# ML estimates (not simulated directly)

compound, space group, case, functional, surface energy [J/m2]
monoclinic Ag4 Al1 In3 O32 Se8, "C2/m, #12", (10-1) facet, ML-r²SCAN, 0.38
cubic Ir3 Y1, "Pm-3m, #221", (310) facet, ML-r²SCAN, 2.00
tetragonal Al3 Co12 Ga2 In1 N6, "I-42m, #121", (100) facet, ML-r²SCAN, 1.52
cubic Cu1 Pt1 Sc1 Zr1, "F-43m, #216", (111) facet, ML-r²SCAN, 1.60